According to ML-r²SCAN, Tl2Nb4O11 in C2/m (at 300 K) has a c-axis lattice thermal conductivity of 1.03 W m⁻¹ K⁻¹.